| crystal | symmetry | theory | estimated energy band gap [eV] |
|---|---|---|---|
| AlNp6O12 | R-3 | ML-HSE06 | 0.1 |
| LaO₈TlW₂ | C2/m | ML-HSE06 | 4.4 |
| GaMoNbO₇ | P2₁/c | ML-GW (G₀W₀@r²SCAN) | 4.1 |
| Hf6In2N | P-3m1 | ML-HSE06 | 0.0 |
| As₅Br₄H₅IZn₅ | Cm | ML-HSE06 | 2.2 |
| Sr2YMg2Ga3Fe | P4mm | ML-HSE06 | 0.0 |
| CdGaLiS₃ | Cc | ML-GW (G₀W₀@r²SCAN) | 3.9 |
| MnSn2Te3 | Pnma | ML-HSE06 | 0.9 |
| Co₃P₄W | Pm | ML-HSE06 | 0.0 |
| C4H10N4O6 | P21/c | ML-HSE06 | 5.0 |
| Na₃TaO₄ (sodium orthotantalate) | Pnma | ML-DD-RSH-CAM with spin-orbit coupling | 8.1 |
| CrInNb₁₄O₁₆ | Pmmm | ML-HSE06 | 0.0 |